| Formula | Symmetry | Method | Intrinsic resistivity at 300 K [μΩ·cm] |
|---|---|---|---|
| Ti5Cr4N10 | Pmmm | ML-DFT (r2SCAN) | 94 |
| Ca2Al2Sn5Ge5 | I4/mmm | ML-DFT (r2SCAN) | 58 |
| Ti3Si4Sb3Te6Pd22 | P1 | ML-DFT (r2SCAN) | 80 |
| NpNiSn | Pnma | ML-DFT (PBEsol) | 143 |
| Cu2ZnSi | Fm-3m | ML-DFT (PBEsol) | 9.5 |
| Ba4Mg2GaSnAs2 | Imm2 | ML-DFT (r2SCAN) | 107 |
| Ho2NiB | P21/m | ML-DFT (r2SCAN) | 68 |
| CoRh2Al8 | Cmcm | ML-DFT (r2SCAN) | 20.6 |
| ZrCo2SiIrRh | P4/nmm | ML-DFT (r2SCAN) | 37.3 |
| Ba2PtIrMg2 | Pmmm | ML-DFT (r2SCAN) | 26.1 |
| ZrMg | Pm-3m | ML-DFT (r2SCAN) | 30.4 |
| Hf4GaN2 | Cmcm | ML-DFT (PBEsol) | 35.8 |
| WMnCo2 | P4/mmm | ML-DFT (PBEsol) | 15.5 |
| Ga3Co9GeC6 | P63/mmc | ML-DFT (PBEsol) | 41.8 |
| VSb | Pmma | ML-DFT (r2SCAN) | 72 |
| Zn2Cu3Po3O6 | P6322 | ML-DFT (r2SCAN) | 58 |
| Ta4AuC2 | P63/mmc | ML-DFT (PBEsol) | 36.0 |
| HoMo2Si2 | Cm | ML-DFT (r2SCAN) | 69 |
| ZrV2H | C2 | ML-DFT (r2SCAN) | 96 |
| Cr6AlGe | P4/mmm | ML-DFT (PBEsol) | 59 |
| Rh2AlB2 | Cmmm | ML-PBEsol + SOC | 23.4 |
| LaGaGe | P63/mmc | ML-DFT (PBEsol) | 44.7 |
| YNi2 | Fd-3m | ML-DFT (r2SCAN) | 23.2 |
| ScC6 | Cmmm | ML-DFT (r2SCAN) | 16.4 |